Values estimated by a neural network for known or invented materials.

Formula  Space group  Functional  m_h* [m_0]
VGa4LiO8  C2/m  ML-r2SCAN+U  15.0
PuMgCsSe3  Cmcm  ML-r2SCAN+rVV10  2.67
CoMn3BO7  Cmce  ML-r2SCAN+U  3.6
C3H8Cu4O2  P-4  ML-r2SCAN+rVV10  3.12